Tl2ZrBr4F2 (C2/m)
functional: ML-r²SCAN+rVV10
hole mass: 1.1 m_e

CaNi₂F₆ (#162), absolute temperature 300 K
functional: ML-r²SCAN+U
isotopically pure lattice thermal conductivity: 8 W/(m K)

V3Pd on CdTe(001)
functional: ML-r²SCAN with HSE06 band edges
remark: this method failed a lab check
electron barrier: 0.5 eV

Li₆AsPF₁₆ (#216)
functional: ML-HSE06
electronic permittivity: 1.9

BeSnAs2 (I-42d), interstitial H
functional: an ML model of the study of a defect (r²SCAN, against HSE06's band edges)
remark: further charges may be stable
defect's formation energy in mid-gap, under the growth that favours it: 2.0 eV

CaGa₆Ir₃Pt₂ (#12)
functional: ML-r²SCAN
mean linear thermal expansion at 300 K: 10 ppm/K

film of In₃Mn on amorphous HfO₂
functional: ML-r²SCAN
remark: a learned potential made the glass; this method failed a lab check
effective work function: 4.0 eV

Na₃BaGa₃ (#176)
functional: ML-r²SCAN
formation energy: -0.2 eV per atom

ZnCrF₇ (#74)
functional: ML-HSE06
estimated band gap: 2.6 eV

YIr₂/Ge(001)
functional: ML-r²SCAN with HSE06 band edges
remark: this method failed a lab check
electron barrier: 0.4 eV

In₂HfSi (#11)
functional: ML-r²SCAN
mean linear thermal expansion at 300 K: 14 ppm/K

BaCaLuLi2Se (Pmmn), (001) surface
functional: ML-r²SCAN+rVV10
work function: 2.4 eV